Crystal & Space group & Functional & Remark & Highest zone-center phonon [cm-1] \\
\hline
K6Cs2PoTe3I24 & Fm-3m, cubic & ML-r2SCAN+rVV10 & without LO-TO splitting & 170 \\